Mo3Mn2Sr2S3O23 (P-1) by ML-DFT (r2SCAN) => r2SCAN gap without the coupling 1.8 eV
BiMgSrH (P4/nmm) by ML-DFT (r2SCAN) => r2SCAN gap without the coupling 1.1 eV
C10H8Br2CdAs2 (C2/c) by ML-DFT (r2SCAN) => r2SCAN gap without the coupling 2.8 eV
NiSn2F6 (P-1) by ML-DFT (r2SCAN) => r2SCAN gap without the coupling 3.2 eV